Within ML-DFT-HSE06, the (011) surface of Cs2WS4 [Pnma] (from the bulk band edges) is found to have an ionisation energy of 5.8 eV.

Al1 H6 O12 P3(0001) surface [R3c] (from the bulk band edges) was studied in ML-DFT-HSE06, where its ionisation energy equals 8.7 eV.

Within ML-DFT-HSE06, Bi1 In1 Se5 Sr2(110) surface [Cmc21] (from the bulk band edges) is found to have an ionisation energy of 5.6 eV.

The (110) surface of LaVO4 [I41/a] (from the bulk band edges) was studied in ML-DFT-HSE06, where its ionisation energy equals 8.1 eV.

Within ML-DFT-r2SCAN, O3 S1(001) surface [I-42d] (from the bulk band edges) is found to have an ionisation energy of 10.0 eV.

Al2 B2 Ca1 O7(01-12) surface [R-3c] (from the bulk band edges) was studied in ML-DFT-HSE06, where its ionisation energy equals 8.4 eV.

Within ML-DFT-r2SCAN, the (111) surface of Ca3ZnO4 [Pmmm] (from the bulk band edges) is found to have an ionisation energy of 4.3 eV.

Fe1 Fr1 O8 Se2(11-20) surface [R-3] (from the bulk band edges) was studied in ML-DFT-HSE06, where its ionisation energy equals 9.8 eV.

Within ML-DFT-HSE06, the (121) surface of Bi4Rh4S9O3 [I4/m] (from the bulk band edges) is found to have an ionisation energy of 5.6 eV.

The (10-1) surface of Yb2TeO6 [P2/c] (from the bulk band edges) was studied in ML-DFT-HSE06, where its ionisation energy equals 7.9 eV.

Within ML-DFT-r2SCAN, the (10-1) surface of ScS2 [C2/m] (from the bulk band edges) is found to have an ionisation energy of 5.9 eV.

Within ML-DFT-HSE06, Hf1 O12 Si4 Sn1(001) surface [C2/c] (from the bulk band edges) is found to have an ionisation energy of 9.0 eV.

Within ML-DFT-r2SCAN, double perovskite Sr2InSbO6(010) surface (from the bulk band edges) is found to have an ionisation energy of 6.8 eV.

Within ML-DFT-r2SCAN, K2 O9 P2 W1(100) surface [C2/c] (from the bulk band edges) is found to have an ionisation energy of 6.3 eV.

Within ML-DFT-HSE06, Fe3 O12 P3 Sr1(110) surface [Imma] (from the bulk band edges) is found to have an ionisation energy of 5.9 eV.

Be4 O5 Sr1(001) surface [Cmm2] (from the bulk band edges) was studied in ML-DFT-r2SCAN, where its ionisation energy equals 5.2 eV.

The (110) surface of Ca2Ru3O8 [C2/m] (from the bulk band edges) was studied in ML-DFT-r2SCAN, where its ionisation energy equals 4.6 eV.

The (101) surface of Ba2MnSeO6 [I4/m] (from the bulk band edges) was studied in ML-DFT-HSE06, where its ionisation energy equals 3.9 eV.

Within ML-DFT-HSE06, S5 Si1 Sr2(001) surface [P21212] (from the bulk band edges) is found to have an ionisation energy of 5.8 eV.

Fe1 O6 Sr4(110) surface [C2/c] (from the bulk band edges) was studied in ML-r²SCAN+U, where its ionisation energy equals 3.2 eV.

Ag1 As1 Cs2(110) surface [F-43m] (from the bulk band edges) was studied in ML-DFT-HSE06, where its ionisation energy equals 2.5 eV.

Within ML-DFT-r2SCAN, Al2 Ge1 Se1(101) surface [I-42d] (from the bulk band edges) is found to have an ionisation energy of 5.1 eV.

C2 Ge1 S1 Te2(100) surface [Cmc21] (from the bulk band edges) was studied in ML-DFT-HSE06, where its ionisation energy equals 4.9 eV.

Cd1 Cu2 Se2 Te2 Th1(010) surface [Fmm2] (from the bulk band edges) was studied in ML-r²SCAN+rVV10, where its ionisation energy equals 5.1 eV.